Rough figures, taken from calculations and perturbed at random

## B1 magnesium oxide, pair made of a Mg vacancy defect and a H interstitial (v_Mg–H_i)
approximate HSE06 hybrid DFT results
transition level above valence band (+1/0): -0.19 eV

## rutile (titanium dioxide), Ga substitutional on Ti (Ga_Ti)
approximate HSE06 hybrid DFT results
remark: sensitive to the host's soft mode
transition level above valence band (+1/0): -0.19 eV

## theta-alumina, N substitutional on O (N_O)
approximate HSE06 hybrid DFT results
transition level above valence band (+1/0): 1.54 eV

## HfZrO4 (HZO) in Pc, monoclinic, pair made of an Al substitutional on Zr and a Sr substitutional on Hf (Al_Zr–Sr_Hf), an ordered alloy
approximate HSE06 hybrid DFT results
remark: the host may rearrange around Al_Zr–Sr_Hf(-1)
transition level above valence band (-1/-3): 1.7 eV